formula  space group  theory  high-frequency dielectric constant ε<sub>∞</sub> (r2SCAN)
MgHfAl<sub>2</sub>F<sub>12</sub>  P3  ML-r2SCAN  2.01